Machine-learning estimates, not calculations

formula, space group, system, functional, remark, result
hexagonal GaN, -, complex of Ge substituting for Ga and the Na interstitial at nearest-neighbour separation, estimated HSE06, shallow levels aren't counted, transition level for +2/0 relative to the VBM 3.14 eV
wurtzite ZnO, -, B_Zn-Sb_Zn complex, surrogate HSE06, shallow levels aren't counted, +4/+3 charge-state transition energy above the VBM 1.14 eV
α-quartz SiO2, P3221, nearest-neighbour pair of As on the Si sublattice and Sr at a site normally held by Si, ML-estimated HSE06, shallow levels aren't counted, energy of the 0/-1 transition above the valence band top 2.41 eV
zinc-blende GaAs, -, Ga_i interstitial beside a Ge atom occupying a Ga site, ML-HSE06, shallow levels aren't counted, E(+2/0) − E_VBM 1.16 eV
4H-SiC, -, complex of Mo on the Si sublattice and a vacant Si site at nearest-neighbour separation, ML-estimated HSE06, shallow levels aren't counted, +1/0 ionization level above the VBM 1.03 eV
α-Al2O3, -, Al atom at an interstitial site next to a Li interstitial, ML-HSE06, shallow levels aren't counted, transition level above valence band (0/-2) 8.08 eV
2H-AlN, -, As on the N site next to substitutional La on the Al sublattice, ML-estimated HSE06, shallow levels aren't counted, +1/0 charge-state transition energy above the VBM 1.68 eV
m-HfO2, -, C_i-F_i complex, ML-predicted HSE06, shallow levels aren't counted, transition level above valence band (-3/-4) 5.62 eV